Neural-network predictions for possibly hypothetical materials.

When Ni3Au2Ga (Cmmm) is calculated with ML-r²SCAN, the bandgap calculated with spin–orbit coupling (SOC) is 0.00 eV.

We ran ML-r²SCAN on NaLiMgSn (F-43m) and found that its bandgap calculated with spin–orbit coupling (SOC) is 0.08 eV.

When InI2Br2 (Immm) is calculated with ML-HSE, the bandgap calculated with spin–orbit coupling (SOC) is 1.64 eV.

We ran ML-HSE on K3Mg2H7 (I4/mmm) and found that its bandgap calculated with spin–orbit coupling (SOC) is 4.51 eV.